# Estimates from a network trained on simulations for known or invented materials (not calculations)

[ML-r2SCAN+U] Mg2O7PV in Cm, No. 8: bandwidth of spin-wave excitations = 4.0 meV
[ML-r²SCAN] terbium hafnium nickel oxide (Tb2HfNi3O8) in P-1, No. 2 (remark: 4f moments left out): bandwidth of spin-wave excitations = 80 meV
[ML-r2SCAN+U+rVV10] At11I33K7Mn8Rb21 in Cc, No. 9: bandwidth of spin-wave excitations = 0.82 meV
[ML-r2SCAN+U] Rb2Ni3AgMoF14 in R-3m: bandwidth of spin-wave excitations = 16.5 meV